Ge5As2P8 (space group P-3m1) / ML-DFT-HSE06 / predicted energy gap 0.30 eV